Estimated by a model fitted to DFT

crystal & functional & remark & work of separation [J/m²] \\
\hline
titanium nitride (001)/magnesium gallate (001) stack & surrogate r2SCAN+rVV10 & this method failed a lab check: a work of adhesion's change between two substrates & 2.12 \\
film of P6_3/mmc zinc (0001) on P6_3/m silicon nitride (10-10) & surrogate r2SCAN+rVV10 & this method failed a lab check: work of separation & 1.69 \\